## non-crystalline Sn₂₂Ga₉.₅Zn₅.₁O₆₃.₄
ML-r2SCAN+rVV10 results
remark: a learned potential made the glass
Young's modulus: 126 GPa

## ZrSi₂O₆ [C2/c], H interstitial defect
an ML model of the study of a defect (r2SCAN, against HSE06's band edges, with one trapped carrier's self-interaction removed) results
remark: further charges may be stable
defect's formation energy in mid-gap, under the growth that favours it: 0.93 eV